| crystal | space group | method | second-order elastic constant C11 [GPa] |
|---|---|---|---|
| PtV2Ti5 | I4/mmm, #139 | ML-r²SCAN | 193 |
| FeLi3Tl2O4 | P-1, #2 | ML-r2SCAN+U | 75 |
| TiRbMnRh | P4mm | ML-r²SCAN | 91 |
| PrB2 | I41/amd, #141 | ML-r²SCAN | 258 |
| CoMn2Cr | Fm-3m, #225 | ML-r²SCAN | 210 |
| Nb2CuGa3 | P63/mmc | ML-r²SCAN | 301 |
| GeRuO4 | I41md, #109 | ML-r2SCAN+U | 512 |
| Pd3Ni7Zr2La8 | Imm2, #44 | ML-r²SCAN | 97 |